Predictions of a model fitted to DFT for real and hypothetical materials

Formula; Functional; Remark; VBM of the first layer relative to the second layer [eV]
InxGa1−xSb (x = 0.25)/InxAl1−xAs (x = 0.3125) heterojunction, (001) orientation, at the in-plane lattice constant of InP; ML-HSE06+SOC; this method failed a lab check; 1.26